Q: What does ML-r2SCAN+rVV10 with HSE06 band edges give for I4/mmm Na4OI2(001) on P63mc CdS(10-10)?
A: The valence band offset ΔE_v (positive if lower in CdS) is 0.49 eV.

Task: estimate the ML-r2SCAN+rVV10 with HSE06 band edges result for Fm-3m CsF(100) on Fdd2 PtF4(010).
Answer: valence band offset ΔE_v (positive if lower in PtF₄) 1.37 eV

Q: What does ML-r2SCAN+rVV10 with HSE06 band edges give for the I4/mmm Th₂N₂Te(101)/Pm3̄m LaAlO₃(110) heterojunction?
A: The valence band offset ΔE_v (positive if lower in LaAlO₃) is 3.26 eV.

Task: estimate the ML-r2SCAN+rVV10 with HSE06 band edges result for the P4̄m2 InGaSb₂(100) [zincblende (110)]/R3̄c LaAlO₃(112̄0) heterojunction.
Answer: valence band offset ΔE_v (positive if lower in LaAlO₃) 3.64 eV

Task: estimate the ML-r2SCAN+rVV10 with HSE06 band edges result for the Fm3̄m NaBr(110)/Cmcm KCuO₂(010) heterojunction.
Answer: valence band offset ΔE_v (positive if lower in KCuO₂) -1.32 eV

Task: estimate the ML-r2SCAN+rVV10 with HSE06 band edges result for the P4̄m2 Ga₂AsP(001) [zincblende (100)]/Pm3̄m BaSnO₃(100) heterojunction.
Answer: valence band offset ΔE_v (positive if lower in BaSnO₃) 2.09 eV

Q: What does ML-r2SCAN+rVV10 with HSE06 band edges give for the I4₁/a CaZnF₄(112)/Fm3̄m CeO₂(111) heterojunction?
A: The valence band offset ΔE_v (positive if lower in CeO₂) is -2.22 eV.

Q: What does ML-r2SCAN+rVV10 with HSE06 band edges give for the I4/mmm Ba₂ZnN₂(110)/Fm3̄m KF(100) heterojunction?
A: The valence band offset ΔE_v (positive if lower in KF) is 5.68 eV.

Task: estimate the ML-r2SCAN+rVV10 with HSE06 band edges result for the Pmn2₁ AgCd₂GaS₄(100)/C2/m Al₂O₃(100) heterojunction.
Answer: valence band offset ΔE_v (positive if lower in Al₂O₃) 1.68 eV

Task: estimate the ML-r2SCAN+rVV10 with HSE06 band edges result for the P6₃mc InN(0001)A/I4̄2d CuInSe₂(110) heterojunction.
Answer: valence band offset ΔE_v (positive if lower in CuInSe₂) -0.60 eV

Q: What does ML-r2SCAN+rVV10 with HSE06 band edges give for the F4̄3m GaAs(110)/P6₃/mmc MoTe₂(0001) heterojunction?
A: The valence band offset ΔE_v (positive if lower in MoTe₂) is -0.03 eV.

Q: What does ML-r2SCAN+rVV10 with HSE06 band edges give for the Fm3̄m PrN(100)/R3̄m CdCN₂(011̄2) heterojunction, fit 2 (remark: 4f levels left out)?
A: The valence band offset ΔE_v (positive if lower in CdCN₂) is 1.49 eV.

Task: estimate the ML-r2SCAN+rVV10 with HSE06 band edges result for the Fm3̄m PbSe(111)/P6₃mc ZnO(0001)A heterojunction, fit 2.
Answer: valence band offset ΔE_v (positive if lower in ZnO) 2.20 eV

Q: What does ML-r2SCAN+rVV10 with HSE06 band edges give for the I4₁/a CaZnF₄(001)/Cmcm MgTi₂O₅(001) heterojunction?
A: The valence band offset ΔE_v (positive if lower in MgTi₂O₅) is -2.43 eV.

Q: What does ML-r2SCAN+rVV10 with HSE06 band edges give for the P2₁/m HfSe₃(001)/Pmn2₁ Ag₃PS₄(100) heterojunction?
A: The valence band offset ΔE_v (positive if lower in Ag₃PS₄) is 0.01 eV.

Task: estimate the ML-r2SCAN+rVV10 with HSE06 band edges result for the F4̄3m BN(110)/R3̄m KYS₂(0001) heterojunction.
Answer: valence band offset ΔE_v (positive if lower in KYS₂) -4.02 eV